# Properties predicted by machine learning for real and hypothetical materials (not calculations)

ML-r2SCAN run on Cs3PaS4 in Fmmm finished: hole mass = 1.43 m_e
ML-r2SCAN+rVV10 run on rhombohedral (S8)3(AsI3) in R3m, no. 160 finished: hole mass = 3.3 m_e